{"compound": "tetragonal In₂S₅", "space_group": "I4/m", "method": "ML-r²SCAN+rVV10 shifted to the HSE06 gap", "refractive index in the long-wavelength limit": 2.64}